Q: What does ML-r2SCAN+rVV10 give for the BaNiF6(11-20)/Lu2Si2O7(110) interface?
A: The shortest distance across is 2.20 Å.

Task: estimate the ML-r2SCAN+rVV10 result for the SrCaSn(101)/ZnO(10-10) interface.
Answer: shortest distance across 2.30 Å

Q: What does ML-r2SCAN+rVV10 give for P-3m1 La2O3(0001) on Fd-3m Si(111), fit 3?
A: The shortest distance across is 1.69 Å.

Task: estimate the ML-r2SCAN+rVV10 result for the ZrS3(001)/MgTiO3(10-14) interface, lattice match 3.
Answer: shortest distance across 2.87 Å

Q: What does ML-r2SCAN+rVV10 give for the Ti5Si3(10-10)/LaS(100) interface?
A: The shortest distance across is 2.45 Å.

Q: What does ML-r2SCAN+rVV10 give for Pnma TiSi(110) on Pm-3m Ca3SnO(110), fit 2?
A: The shortest distance across is 2.58 Å.

Task: estimate the ML-r2SCAN+rVV10 result for the Ta(100)/Ta5N6(10-10) interface.
Answer: shortest distance across 2.12 Å

Task: estimate the ML-r2SCAN+rVV10 result for the Pt2Ge3(100)/Ag3PS4(010) interface.
Answer: shortest distance across 2.34 Å

Q: What does ML-r2SCAN+rVV10 give for the SrSi6N8(100)/Ba3V2O8(0001) interface?
A: The shortest distance across is 1.77 Å.

Task: estimate the ML-r2SCAN+rVV10 result for the MgI2(0001)/BaZnO2(10-10) interface.
Answer: shortest distance across 2.94 Å

Task: estimate the ML-r2SCAN+rVV10 result for the hexagonal BN(0001)/tetragonal GeO2(100) interface.
Answer: shortest distance across 2.88 Å

Task: estimate the ML-r2SCAN+rVV10 result for I41md TaAs(001) on P21/c ZrO2(11-1).
Answer: shortest distance across 2.00 Å

Task: estimate the ML-r2SCAN+rVV10 result for C2/m In2Si2O7(010) on P42/mnm SnO2(110), fit 4.
Answer: shortest distance across 2.05 Å

Q: What does ML-r2SCAN+rVV10 give for the CaO2(001)/Li2CeN2(0001) interface?
A: The shortest distance across is 1.94 Å.

Task: estimate the ML-r2SCAN+rVV10 result for the KSmS2(0001)/BiGaO3(010) interface.
Answer: shortest distance across 2.60 Å

Task: estimate the ML-r2SCAN+rVV10 result for Pm-3m Pd3Sn(100) on P63/mmc InGaO3(10-10).
Answer: shortest distance across 2.19 Å